EuFeNi2Sb4Pb4O19 (R3), at 300 K by ML-r2SCAN → κ$_{lat}$ without phonon-isotope scattering 2.0 W m⁻¹ K⁻¹